Estimates for ideal, clean interfaces

formula	method	remark	interfacial work of separation [J/m2]
Pm-3m NdCd(110) on F-43m BAs(110)	ML-r2SCAN+rVV10	this method failed a lab check: work of separation	1.99
ZrIr₃ (100) (Pm-3m)/NbIr₃ (110) (Pm-3m) interface	ML-r2SCAN+rVV10	-	6.09
Ba₂CaWO₆ (001) (I4/m)/ZnSe (110) (F-43m) interface	ML-r2SCAN+rVV10	-	0.72
Fm-3m Ag(111) on P42/mnm CoF2(101)	ML-r2SCAN+rVV10	this method failed a lab check: work of separation	0.66
Ag₂GeS₃ (100) (Cmc2₁)/SrNiF₆ (10-10) (R-3m) interface	ML-r2SCAN+rVV10	-	0.42
Ce (111) deposited on LiF (001) (rock salt structure)	ML-r2SCAN+rVV10	this method failed a lab check: a work of adhesion's change between two substrates	0.49
TaS₂ (0001) (P6₃/mmc)/NaBr (100) (Fm-3m) interface	ML-r2SCAN+rVV10	this method failed a lab check: work of separation	0.26
LaRh₂ (111) (Fd-3m)/MgAl₂C₂ (0001) (P-3m1) interface	ML-r2SCAN+rVV10	this method failed a lab check: work of separation	2.14